compound  method  remark  valence-band offset (film minus the substrate) [eV]
cubic BAs (111)B with a rhombohedral Ca<sub>2</sub>PI (10-14) overlayer  ML-r2SCAN+rVV10 with HSE06 band edges  -  -0.95
rhombohedral B<sub>6</sub>As (10-11) with a rhombohedral AgScO<sub>2</sub> (01-12) overlayer  ML-r2SCAN+rVV10 with HSE06 band edges  -  -0.76
trigonal SiO<sub>2</sub> (10-10) with a cubic KF (100) overlayer  ML-r2SCAN+rVV10 with HSE06 band edges  -  -0.38
trigonal Pr<sub>2</sub>O<sub>3</sub> (0001) with a cubic Ge (100) overlayer  ML-r2SCAN+rVV10 with HSE06 band edges  4f levels left out  3.22
trigonal SnSe<sub>2</sub> (0001) with a rhombohedral Ga<sub>2</sub>O<sub>3</sub> (10-11) overlayer  ML-r2SCAN+rVV10 with HSE06 band edges  -  -2.24
tetragonal CdZnTe<sub>2</sub> (100) [zincblende (110)] with a rhombohedral Y<sub>6</sub>WO<sub>12</sub> (01-12) overlayer  ML-r2SCAN+rVV10 with HSE06 band edges  -  -2.29
hexagonal BeO (11-20) with a monoclinic Nb<sub>2</sub>O<sub>5</sub> (111) overlayer  ML-r2SCAN+rVV10 with HSE06 band edges  -  0.02
hexagonal WSe<sub>2</sub> (0001) with a tetragonal InGaAs<sub>2</sub> (001) [zincblende (100)] overlayer  ML-r2SCAN+rVV10 with HSE06 band edges  -  0.75